Machine-learning estimates, not calculations

At the ML-estimated r2SCAN+rVV10 level, P63/mmc Zn(0001) on R-3m HgIn(11-20) shows a work of separation W_sep of 1 J/m².
According to ML-estimated r2SCAN+rVV10, PdSi(111) covered by Cu(001) (remark: this method has passed no lab check, and failed one on pairs that react) has a work of separation W_sep of 2.8 J/m².
At the ML-estimated r2SCAN+rVV10 level, tetragonal SrAu2O4(110)/cubic PbSe(111) shows a work of separation W_sep of 1.4 J/m².
At the ML-estimated r2SCAN+rVV10 level, orthorhombic ZnSiN2(100)/α-BiTaO4(110) shows a work of separation W_sep of 1.5 J/m².
According to ML-estimated r2SCAN+rVV10, orthorhombic W2C(010)/orthorhombic CsS(011) (remark: this method failed a lab check: work of separation) has a work of separation W_sep of 1.6 J/m².
According to ML-estimated r2SCAN+rVV10, tetragonal SrGa4(112)/rhombohedral LaCuO3(01-12) has a work of separation W_sep of 3.5 J/m².
At the ML-estimated r2SCAN+rVV10 level, cubic Nb3Al2C(110)/C15 ScNi2(100) shows a work of separation W_sep of 4.1 J/m².
At the ML-estimated r2SCAN+rVV10 level, tetragonal MoSi2(110)/rutile RuO2(100) shows a work of separation W_sep of 2.9 J/m².
According to ML-estimated r2SCAN+rVV10, P6/mmm NdGa2(10-12) on I4/mmm In(001) has a work of separation W_sep of 1.7 J/m².
According to ML-estimated r2SCAN+rVV10, monoclinic TaSb2(20-1)/fcc Cu(111) has a work of separation W_sep of 2.1 J/m².
According to ML-estimated r2SCAN+rVV10, rhombohedral SrSn2As2(0001)/trigonal ZrS2(0001) (remark: this method failed a lab check: work of separation) has a work of separation W_sep of 0.4 J/m².
At the ML-estimated r2SCAN+rVV10 level, C15 PrMg2(100)/orthorhombic V3B4(110) shows a work of separation W_sep of 3.1 J/m².
According to ML-estimated r2SCAN+rVV10, MAX-phase Zr2InN(0001)/ε-GaSe(0001) (remark: this method failed a lab check: work of separation) has a work of separation W_sep of 1.6 J/m².
At the ML-estimated r2SCAN+rVV10 level, hexagonal K3P(10-10)/rhombohedral NaNO3(10-11) shows a work of separation W_sep of 0.5 J/m².
According to ML-estimated r2SCAN+rVV10, Cmcm ZrGe2(010) on P63/mmc Ti(10-10) has a work of separation W_sep of 4.1 J/m².
According to ML-estimated r2SCAN+rVV10, hexagonal Hf3Al3C5(0001)/orthorhombic PtSi(011) has a work of separation W_sep of 2.9 J/m².
According to ML-estimated r2SCAN+rVV10, hexagonal Co(10-10)/cubic YPt3(100) has a work of separation W_sep of 3.5 J/m².
According to ML-estimated r2SCAN+rVV10, tetragonal Cu2WS4(001)/tetragonal Cu2ZnGeS4(001) has a work of separation W_sep of 0.7 J/m².
At the ML-estimated r2SCAN+rVV10 level, MgWO4(−111) covered by Y(0001) (remark: this method failed a lab check: a work of adhesion's change between two substrates) shows a work of separation W_sep of 2.7 J/m².
According to ML-estimated r2SCAN+rVV10, rhombohedral LiPb(11-20)/orthorhombic Ru5Si3(010) has a work of separation W_sep of 2.1 J/m².
According to ML-estimated r2SCAN+rVV10, cubic ErSb(100)/cubic BeS(100) (remark: this method failed a lab check: work of separation) has a work of separation W_sep of 0.9 J/m².
According to ML-estimated r2SCAN+rVV10, B2 PrMg(100)/tetragonal BaO2(001) (remark: this method failed a lab check: work of separation) has a work of separation W_sep of 6.4 J/m².
According to ML-estimated r2SCAN+rVV10, cubic Bi2Sn2O7(110)/tetragonal MgH2(100) has a work of separation W_sep of 0.8 J/m².
At the ML-estimated r2SCAN+rVV10 level, I4/mmm In(110) on P-62m Pd2Si(0001) shows a work of separation W_sep of 2.2 J/m².
At the ML-estimated r2SCAN+rVV10 level, fcc Ni(100)/cubic GaAs(110) (remark: this method failed a lab check: work of separation) shows a work of separation W_sep of 2.7 J/m².
At the ML-estimated r2SCAN+rVV10 level, fcc Au(110)/tetragonal Ta4N5(100) shows a work of separation W_sep of 2.2 J/m².
According to ML-estimated r2SCAN+rVV10, Pu2C3-type Y2C3(100)/tetragonal InGaP2(112) [zincblende (110)] (remark: this method failed a lab check: work of separation) has a work of separation W_sep of 1.5 J/m².
According to ML-estimated r2SCAN+rVV10, orthorhombic GaO2H(100)/monoclinic Ga4GeO8(001) has a work of separation W_sep of 1 J/m².
According to ML-estimated r2SCAN+rVV10, hexagonal Hf(10-11)/CaCu5-type YCo5(10-10) has a work of separation W_sep of 5 J/m².
According to ML-estimated r2SCAN+rVV10, cubic V3Sn(100)/cubic SrO(100) (remark: this method failed a lab check: work of separation) has a work of separation W_sep of 1.6 J/m².
At the ML-estimated r2SCAN+rVV10 level, rhombohedral KHoS2(10-14)/cubic BaSnO3(100) shows a work of separation W_sep of 1.9 J/m².
According to ML-estimated r2SCAN+rVV10, rhombohedral Pt3Te4(0001)/kagome CoSn(0001) has a work of separation W_sep of 1.5 J/m².